Predictions of a model fitted to DFT (not calculations)

monoclinic AgP<sub>3</sub>Se<sub>8</sub> (P2<sub>1</sub>/m, No. 11)
functional: ML-r²SCAN
electron density-of-states effective mass: 2.2 m_e

Sr2SbF (I-42d)
functional: ML-r²SCAN
electron density-of-states effective mass: 0.5 m_e